Estimates for ideal, clean interfaces

ML-estimated r2SCAN+rVV10 run on NaCl (110) with a KTaO₃ (100) overlayer finished: work of separation (WoS) = 0.67 J/m²
ML-estimated r2SCAN+rVV10 run on P63/mmc Mg(0001) on R-3m RbSmS2(10-14) (remark: this method failed a lab check: work of separation) finished: work of separation (WoS) = 0.63 J/m²
ML-estimated r2SCAN+rVV10 run on Co₂MnGa (110) with a ScS (100) overlayer finished: work of separation (WoS) = 1.92 J/m²
ML-estimated r2SCAN+rVV10 run on Pb (100) with a ZrN (100) overlayer finished: work of separation (WoS) = 1.16 J/m²
ML-estimated r2SCAN+rVV10 run on Sr-ended SrSnO₃ (010)–Sc (0001) interface (remark: this method failed a lab check: a work of adhesion's change between two substrates) finished: interfacial cleavage energy = 1.75 J/m²
ML-estimated r2SCAN+rVV10 run on Zn (0001) with a hexagonal C (0001) overlayer finished: work of separation (WoS) = 0.37 J/m²
ML-estimated r2SCAN+rVV10 run on Fm-3m NaF(100) on Fm-3m Na2Se(110) finished: work of separation (WoS) = 0.35 J/m²
ML-estimated r2SCAN+rVV10 run on RuGa₂ (010) with a FePt (100) overlayer (remark: this method failed a lab check: work of separation) finished: work of separation (WoS) = 3.39 J/m²
ML-estimated r2SCAN+rVV10 run on Pm-3m ZrIr3(100) on Fm-3m MgO(100) (remark: this method failed a lab check: work of separation) finished: work of separation (WoS) = 1.1 J/m²
ML-estimated r2SCAN+rVV10 run on CaCO₃ (101̄4)–Al (111) interface (remark: this method failed a lab check: a work of adhesion's change between two substrates) finished: interfacial cleavage energy = 0.58 J/m²
ML-estimated r2SCAN+rVV10 run on Zr₉S₂ (101) with a TiGa₃ (112) overlayer finished: work of separation (WoS) = 3.16 J/m²
ML-estimated r2SCAN+rVV10 run on Ag₂GeO₃ (001) with a ZnF₂ (110) overlayer finished: work of separation (WoS) = 1.17 J/m²
ML-estimated r2SCAN+rVV10 run on MgF₂ (100) with an YNiSb (100) overlayer finished: work of separation (WoS) = 0.64 J/m²
ML-estimated r2SCAN+rVV10 run on P6/mmm YbSi2(10-11) on P63mc CdBr2(0001) (remark: this method failed a lab check: work of separation) finished: work of separation (WoS) = 0.34 J/m²
ML-estimated r2SCAN+rVV10 run on Ga₂AsP (100) [zincblende (110)] with a Hf₃AlN (001) overlayer (remark: this method failed a lab check: work of separation) finished: work of separation (WoS) = 2.05 J/m²
ML-estimated r2SCAN+rVV10 run on Mg₂PN₃ (100) with a FePt (101) overlayer (remark: this method failed a lab check: work of separation) finished: work of separation (WoS) = 1.29 J/m²